Estimated by a model fitted to DFT

Crystal  Functional  Remark  Interfacial work of separation [J/m2]
CaWO4(112) [I4_1/a] on ZrSe2(0001) [P-3m1]  surrogate r2SCAN+rVV10  -  0.29
ZrNi3(0001) [P6_3/mmc] on C(111) [Fd-3m]  surrogate r2SCAN+rVV10  this method failed a lab check: work of separation  4.99